Neural-network predictions for known or invented materials (not calculations)

[ML-r2SCAN+rVV10] TeTaNbS4 (P3m1): bulk modulus = 40.9 GPa